Machine-learning estimates, not calculations

Calculations on Ge on In's site next to Re on In's site in bixbyite In2O3 (space group Ia-3) with ML-HSE06 yield an E_bind (isolated defects minus complex) for E_F at midgap of -0.74 eV.

Calculations on a defect pair of interstitial F and Ca-site Li in fluorite CaF2 with surrogate HSE06 yield an E_bind (isolated defects minus complex) for (Li_{Ca}–F_{i})⁰ from Li_{Ca}⁰ + F_{i}⁰ of 1.16 eV.

Calculations on a defect pair of O-site C and Ge-site As in rutile GeO2 with ML-HSE06 yield an E_bind (isolated defects minus complex) for neutral defects of 2.73 eV.

Calculations on a defect pair of interstitial C and a vacancy on the Ga sublattice in β-Ga2O3 with estimated HSE06 yield an E_bind (isolated defects minus complex) for E_F at the CBM of 2.08 eV.

With ML-predicted HSE06, we obtain for a defect pair of interstitial Na and Ga-site Si in wurtzite GaN an E_bind (isolated defects minus complex) for neutral defects of -0.49 eV.

Calculations on a defect pair of B-site Sc and B-site Ge in h-BN (space group P63/mmc) with surrogate HSE06 yield an E_bind (isolated defects minus complex) for (Ge_{B}–Sc_{B})¹⁻ from Ge_{B}¹⁻ + Sc_{B}⁰ of 0.61 eV.

Calculations on Na on In's site next to Zn on In's site in zinc-blende InP (space group F-43m) with estimated HSE06 yield an E_bind (isolated defects minus complex) for (Na_{In}–Zn_{In})²⁻ from Na_{In}¹⁻ + Zn_{In}¹⁻ of -0.05 eV.

With surrogate HSE06, we obtain for a defect pair of interstitial vanadium and interstitial N in diamond cubic Si (space group Fd-3m) an E_bind (isolated defects minus complex) for E_F at the VBM of 1.2 eV.

Calculations on Be on Sn's site next to N on O's site in rutile SnO2 (space group P42/mnm) with surrogate HSE06 yield an E_bind (isolated defects minus complex) for (Be_{Sn}–N_{O})³⁺ from Be_{Sn}⁰ + N_{O}³⁺ of 4.43 eV.

Calculations on a defect pair of W-site Ge and W-site Al in 2H-WS2 (space group P63/mmc) with ML-HSE06 yield an E_bind (isolated defects minus complex) for neutral defects of 0.09 eV.

Calculations on a defect pair of O-site Si and Zr-site Hf in monoclinic ZrO2 with estimated HSE06 yield an E_bind (isolated defects minus complex) for E_F at midgap of 0.13 eV.

Calculations on a defect pair of interstitial F and Hf-site C in monoclinic HfO2 (space group P21/c) with ML-estimated HSE06 yield an E_bind (isolated defects minus complex) for (C_{Hf}–F_{i})¹⁺ from C_{Hf}¹⁺ + F_{i}⁰ of 1.25 eV.